Estimates, from a fitted model

compound | ML-estimated modulus of compression [GPa]
Cr2BaFe2O8F2: 61
Ni0.98Se0.02O: 189
SrFe2Sb2 (space group P-3m1): 53
Yb3Ni4Ge4: 113
CoRu4: 287
LuH2S2F: 39.5
Ba2CrS5 (space group C2/m): 38.9
YbB: 91
Au6CoTe2: 89
NaAsF4: 16.4
Zn2AsHF10: 35.1
Cd2Mo3As: 150
SrNi3Te4: 56
ZnBiClO2: 51
LaMn0.9Ga0.1O3 (space group Pnma): 135
Nd4B5: 88